Hf2AgH3 (space group P4/nmm)
functional: ML-r²SCAN
Young's modulus: 104 GPa

Pd5P4 (space group #89)
functional: ML-r²SCAN
Young's modulus: 107 GPa

PdHfO3 (space group #148)
functional: ML-r²SCAN+U
Young's modulus: 130 GPa

NOF (space group #11)
functional: ML-r²SCAN
Young's modulus: 13.9 GPa

YZr2InC (space group P4/mmm)
functional: ML-r²SCAN
Young's modulus: 201 GPa

YZrO2N (space group #33)
functional: ML-r²SCAN
Young's modulus: 226 GPa

LiBaYO3 (space group #63)
functional: ML-r²SCAN+rVV10
Young's modulus: 131 GPa

BaBe4Si4Se13 (space group #1)
functional: ML-r²SCAN
Young's modulus: 62 GPa

Sn3CuO (space group #140)
functional: ML-r²SCAN
Young's modulus: 53 GPa

LiMg2GaSi2 (space group P4mm)
functional: ML-r²SCAN
Young's modulus: 97 GPa

TiCa4Nb3 (space group #47)
functional: ML-r²SCAN
Young's modulus: 49.8 GPa

Ba3Co9SnRu2O21 (space group #194)
functional: ML-r²SCAN
Young's modulus: 166 GPa